Approximate values: calculated results with some random noise added.

Based on approximate r²SCAN, the single-vacancy formation energy for migration of the Ge(Ir)–V(Ir) pair in fcc iridium (Fm-3m) is estimated at about 1.84 eV.
With approximate r²SCAN, the single-vacancy formation energy for migration of the W(Ta)–V(Ta) pair in bcc tantalum (Im-3m) is about 3.27 eV.
Method: approximate r²SCAN; property: single-vacancy formation energy; structure: migration of the Sn(Ag)–V(Ag) pair in fcc silver (Fm-3m); value: 0.4 eV.
The table lists the approximate r²SCAN single-vacancy formation energy for migration of the Re(Pt)–V(Pt) pair in fcc platinum (Fm-3m) as 0.3 eV.
System: migration of the Zr(Au)–V(Au) pair in fcc gold (Fm-3m); functional: approximate r²SCAN; single-vacancy formation energy: about 0.23 eV.
In the approximate r²SCAN description of migration of the Ti(Cu)–V(Cu) pair in fcc copper (Fm-3m), the single-vacancy formation energy is 1.41 eV.
Note on migration of the Al(Au)–V(Au) pair in fcc gold (Fm-3m): single-vacancy formation energy with approximate r²SCAN is about 0.5 eV.
For the single-vacancy formation energy of migration of the Mo(Ru)–V(Ru) pair in hcp ruthenium (P63/mmc), approximate r²SCAN yields 2.61 eV.
Question: For migration of the Ni(W)–V(W) pair in bcc tungsten (Im-3m), what is the single-vacancy formation energy in approximate r²SCAN? Answer: about 3.79 eV.
Method: approximate r²SCAN; property: single-vacancy formation energy; structure: migration of the Mo(Pt)–V(Pt) pair in fcc platinum (Fm-3m); value: about 0.76 eV.
The single-vacancy formation energy that approximate r²SCAN assigns to migration of the Ta(Ag)–V(Ag) pair in fcc silver (Fm-3m) (remark: The lowest form has the vacancy as far from the guest as the definition allows, so they may repel, and be kept together only by the definition) is 1.24 eV.
In approximate r²SCAN, the single-vacancy formation energy associated with migration of the Ge(Mo)–V(Mo) pair in bcc molybdenum (Im-3m) is about 3.0 eV.
We consider Pd migration by the vacancy mechanism in W (Im-3m, bcc, on W's site, paired with a vacancy of W), for which the approximate r²SCAN single-vacancy formation energy is 3.88 eV.
For migration of the Mn(Cu)–V(Cu) pair in fcc copper (Fm-3m), the single-vacancy formation energy expected from approximate r²SCAN is 0.97 eV.
Method: approximate r²SCAN; property: single-vacancy formation energy; structure: migration of the Ti(Ag)–V(Ag) pair in fcc silver (Fm-3m); value: 1.01 eV.
Evaluating the single-vacancy formation energy for migration of the Ge(Al)–V(Al) pair in fcc aluminum (Fm-3m) with approximate r²SCAN gives 1.05 eV.
